Approximate values: calculated results with some random noise added.

With exchange and correlation described by approximate PBE0, the E_bind for Si_Hf⁺ + Y_Hf⁻ ⇌ (Si_Hf-Y_Hf)⁰ (positive = bound) for Si on Hf's site next to Y on Hf's site in HfO2 (Pca21) is about 0.0 eV.
Result for migration of the Te_Si–V_Si pair in diamond-cubic elemental silicon (Fd-3m, No. 227, neutral, unpaired electrons: 2) (remark: If the spin changes on the way, to 0 unpaired electrons, the barrier in r2SCAN could be as low as 1.95 eV; If the spin changes on the way, to 0 unpaired electrons, the barrier in HSE06 could be as low as 1.97 eV), approximate HSE06 level, 3D migration barrier: 2.27 eV.
For the unrelaxed interfacial cleavage energy for ML BiOI/RuO2(110), the approximate r2SCAN+rVV10 value is about 0.37 J m-2.
As for Cd in place of Ga or In at the interface of In0.25Ga0.75N on GaN(0001) (2.85×10¹⁴ per cm²) (remark: a nearly equal site gives another shift), the segregation energy E_seg from the GaN interior with approximate r2SCAN comes out at about -0.25 eV.
Density functional theory with approximate HSE06 puts the E_bind for neutral defects (positive = bound) for In incorporated on the Hf sublattice complexed with Ti incorporated on the Hf sublattice in m-hafnium(IV) oxide at 0.45 eV.
The approximate r2SCAN number for the Arrhenius activation energy for diffusion of Al migration by the vacancy mechanism in Nb (Im-3m, bcc, on Nb's site, paired with a vacancy of Nb) is 3.0 eV.
Entry for migration of the Br interstitial in orthorhombic yttrium(III) fluoride (Pnma, No. 62, -1 charge state): approximate HSE06 ΔEm for migration in the (1 0 0) plane = 1.2 eV.
Turning to Cd0.25Mg0.75S/Cd0.0625Mg0.9375S0.9375Te0.0625 on GaAs(001), the approximate HSE06 + spin-orbit coupling CBO (second layer relative to the first layer) amounts to 0.3 eV.
In the approximate HSE06 description of F incorporated on the O sublattice complexed with Y incorporated on the Zr sublattice in baddeleyite (zirconium(IV) oxide), the E_bind for neutral defects (positive = bound) is about 5.1 eV.
Using approximate HSE06, we find that the E_bind for neutral defects (positive = bound) for Cl incorporated on the O sublattice complexed with Hf incorporated on the Al sublattice in sapphire (aluminum(III) oxide) (remark: Cl_O–Hf_Al(0) has rearranged away from the named sites; the host may rearrange around Cl_O–Hf_Al(0)) is 1.9 eV.
For reference, the approximate r2SCAN lowest total energy found for defects 2.52 Å apart minus that of the nearest pair in the +1 charge state for As at a substitutional site complexed with Ge at a substitutional site in C (carbon) (Fd-3m, No. 227) is about -2.14 eV.
Question: For C on O's site next to C on Si's site in alpha-quartz SiO2 (P3221), what is the (+/0) thermodynamic transition level below the conduction band edge in approximate HSE06? Answer: 4.71 eV.
In this work, the VBO (film relative to the substrate) for the orthorhombic Sr2Nb2O7(010)/cubic ZnSe(110) heterointerface at the approximate r2SCAN+rVV10 with HSE06 band edges level is about -3.0 eV.
